Surrogate-model predictions

When interstitial Re diffusion in 4H-CSi (+3 charge state) is calculated with ML-estimated DFT (r2SCAN), the migration barrier is 2.86 eV.